Machine-learning estimates, not calculations

When P substituting for O in the first coordination shell of the O_i defect in monoclinic HfO2 is calculated with surrogate HSE06, the binding energy associated with P_O(-1) + O_i(0) → P_O–O_i(-1) is 2.18 eV.

We ran surrogate r2SCAN on interstitially diffusing Ca with charge +2 in 3C-SiC and found that its migration barrier is 2.27 eV.